At the ML-r2SCAN meta-GGA level, monoclinic YThGe$_2$Bi$_3$Te$_3$ [P2$_1$/c] (remark: without LO-TO splitting) shows a highest Γ-point phonon frequency of 209 cm⁻¹.
According to ML-r2SCAN meta-GGA, rhombohedral LiBa$_3$TaO$_6$ [R$\bar{3}$c] (remark: without LO-TO splitting) has a highest Γ-point phonon frequency of 711 cm⁻¹.
At the ML-r2SCAN meta-GGA level, Ac6NpO12 [R-3] (remark: without LO-TO splitting) shows a highest Γ-point phonon frequency of 625 cm⁻¹.
According to ML-PBE0, triclinic PbClF$_5$ [P$\bar{1}$] (remark: without LO-TO splitting) has a highest Γ-point phonon frequency of 687 cm⁻¹.
At the ML-r2SCAN meta-GGA level, hexagonal Ba$_2$Pd$_{12}$Au$_3$F$_4$ [P$\bar{6}$2m] (remark: without LO-TO splitting) shows a highest Γ-point phonon frequency of 319 cm⁻¹.
According to ML-r2SCAN meta-GGA, monoclinic ScW$_2$O$_7$Cl [P2/c] (remark: without LO-TO splitting) has a highest Γ-point phonon frequency of 1001 cm⁻¹.
At the ML-r2SCAN meta-GGA level, tetragonal UPt$_7$ [I4/mmm] (remark: without LO-TO splitting) shows a highest Γ-point phonon frequency of 191 cm⁻¹.
According to ML-r2SCAN meta-GGA, orthorhombic SrMg$_3$S$_4$ [Cmmm] (remark: without LO-TO splitting) has a highest Γ-point phonon frequency of 349 cm⁻¹.
At the ML-r2SCAN meta-GGA level, orthorhombic SrBe$_2$Si$_2$O$_7$ [Pmn2$_1$] (remark: without LO-TO splitting) shows a highest Γ-point phonon frequency of 1112 cm⁻¹.
At the ML-r2SCAN meta-GGA level, rhombohedral Bi$_9$Te$_2$PdSe [R3m] (remark: without LO-TO splitting) shows a highest Γ-point phonon frequency of 159 cm⁻¹.
According to ML-r2SCAN meta-GGA, monoclinic La$_2$YB$_3$O$_9$ [C2/c] (remark: without LO-TO splitting) has a highest Γ-point phonon frequency of 1339 cm⁻¹.
According to ML-r2SCAN+rVV10, orthorhombic Ba$_2$CaMg$_2$GeSe$_6$ [Pnnm] (remark: without LO-TO splitting) has a highest Γ-point phonon frequency of 305 cm⁻¹.
According to ML-r2SCAN meta-GGA, YCu2 [P6/mmm] (remark: without LO-TO splitting) has a highest Γ-point phonon frequency of 204 cm⁻¹.
At the ML-r2SCAN meta-GGA level, BeSrMgTeO6 [F-43m] (remark: without LO-TO splitting) shows a highest Γ-point phonon frequency of 844 cm⁻¹.
At the ML-r2SCAN meta-GGA level, trigonal BaPtRhO$_6$ [P312] (remark: without LO-TO splitting) shows a highest Γ-point phonon frequency of 649 cm⁻¹.
According to ML-r2SCAN meta-GGA, orthorhombic Ni$_8$Zn [Immm] (remark: without LO-TO splitting) has a highest Γ-point phonon frequency of 293 cm⁻¹.
According to ML-r2SCAN meta-GGA, triclinic MgV$_7$In$_7$GeN$_{16}$ [P$\bar{1}$] (remark: without LO-TO splitting) has a highest Γ-point phonon frequency of 757 cm⁻¹.
At the ML-r2SCAN meta-GGA level, Sr2Mg2As2O [Pmna] (remark: without LO-TO splitting) shows a highest Γ-point phonon frequency of 491 cm⁻¹.
According to ML-r2SCAN meta-GGA, orthorhombic La$_2$OSe$_2$ [Cmc2$_1$] (remark: without LO-TO splitting) has a highest Γ-point phonon frequency of 392 cm⁻¹.
At the ML-r2SCAN meta-GGA level, Ra2ZrTiV2O11 [Fm-3m] (remark: without LO-TO splitting) shows a highest Γ-point phonon frequency of 890 cm⁻¹.
At the ML-r2SCAN+U level, NpBi6P2O15 [P1] (remark: without LO-TO splitting) shows a highest Γ-point phonon frequency of 1020 cm⁻¹.
At the ML-r2SCAN meta-GGA level, monoclinic dipotassium dicarbonate (K$_2$C$_2$O$_5$) [P2$_1$/m] (remark: without LO-TO splitting) shows a highest Γ-point phonon frequency of 1651 cm⁻¹.
At the ML-r2SCAN+U level, HBa3MgFeSi4O14 [P1] (remark: without LO-TO splitting) shows a highest Γ-point phonon frequency of 1830 cm⁻¹.
At the ML-HSE06 hybrid DFT level, orthorhombic KLa$_2$AlMo$_3$O$_{14}$ [Cmm2] (remark: without LO-TO splitting) shows a highest Γ-point phonon frequency of 993 cm⁻¹.
According to ML-r2SCAN meta-GGA, Ru7PtO16 [P4/mmm] (remark: without LO-TO splitting) has a highest Γ-point phonon frequency of 715 cm⁻¹.
At the ML-r2SCAN meta-GGA level, monoclinic Li$_3$Y(BO$_3$)$_2$ [P2$_1$/c] (remark: without LO-TO splitting) shows a highest Γ-point phonon frequency of 1362 cm⁻¹.
According to ML-HSE06 hybrid DFT, tetragonal Ag$_3$NbO$_4$ [P4$_1$22] (remark: without LO-TO splitting) has a highest Γ-point phonon frequency of 762 cm⁻¹.
According to ML-r2SCAN meta-GGA, orthorhombic GeRu$_2$O$_5$ [Pmmn] (remark: without LO-TO splitting) has a highest Γ-point phonon frequency of 762 cm⁻¹.
At the ML-r2SCAN+rVV10 level, orthorhombic Ba$_3$NbP$_3$O [Pnma] (remark: without LO-TO splitting) shows a highest Γ-point phonon frequency of 672 cm⁻¹.
According to ML-r2SCAN+rVV10, monoclinic RbAuBrCl$_2$ [C2/m] (remark: without LO-TO splitting) has a highest Γ-point phonon frequency of 317 cm⁻¹.
At the ML-HSE06 hybrid DFT level, monoclinic Y$_{24}$Al$_7$RuO$_{48}$ [Cm] (remark: without LO-TO splitting) shows a highest Γ-point phonon frequency of 805 cm⁻¹.
At the ML-r2SCAN meta-GGA level, hexagonal strontium metaphosphate (SrP$_2$O$_6$) [P6$_3$/mcm] (remark: without LO-TO splitting) shows a highest Γ-point phonon frequency of 1128 cm⁻¹.